A fitted model's guesses for possibly hypothetical materials (not first-principles results):

ML-r²SCAN run on Cs6Ta3Nb4Sb2O19F13 in P21/c (remark: without LO-TO splitting) finished: highest optical phonon frequency at Γ = 981 cm-1
ML-HSE run on AgBiS₂ in I4₁/amd, tetragonal finished: predicted bandgap = 0.5 eV
ML-r²SCAN run on LiSi3BO8 in P-4, neutral O vacancy, O-rich finished: energy of formation = 5.6 eV
ML-r2SCAN+rVV10 run on LuMg(100)/InAs(100) (remark: this method failed a lab check) finished: ideal work of separation = 3.1 J m⁻²